Provenance: each value below was estimated by a machine-learned model emulating the named method, and none was calculated or measured. Some random noise has been added.

For the zinc interstitial added to a single As2V defect in diamond-cubic Ge (Fd-3m) (remark: all defects neutral), the interstitial-to-cluster binding energy expected from ML-HSE is about 4.5 eV.
For the silver–manganese complex (Ag(Si)–Mnᵢ) in Si-I, ML-HSE gives the pairing energy for neutral pair from neutral constituents (positive if bound) as 1.9 eV.
For the complex formed by a Mo interstitial and substitutional La ($\mathrm{Mo_{i}}$–$\mathrm{La_{Ge}}$) in α-Ge, the pairing energy (positive means attraction) for neutral pair from neutral constituents expected from ML-HSE is about 2.18 eV.
In this work, the pair binding energy (neutral pair from neutral constituents, > 0 is attractive) for the Bi_Si–Y_Si center in silicon-I at the ML-HSE level is 2.2 eV.
The short answer is that the ML-HSE E$_{bind}$ (neutral pair from neutral constituents, energy released on pairing) for the Pt$_{Si}$-S$_{Si}$ associate in diamond cubic Si (Fd-3m, no. 227) is 1.7 eV.
This section concerns the Cu_i defect trapped by the vacancy-centred BiV cluster in diamond-cubic germanium, whose capture energy (drop in energy on adding one neutral interstitial to the neutral cluster) in ML-HSE is 2.70 eV.
Q: What is the ML-HSE binding energy Eb for neutral defects (isolated defects minus complex) for Ge-site Be complexed with Ge-site Cr in zinc-blende Si0.5Ge0.5 (ordered alloy structure)? A: 0.14 eV.
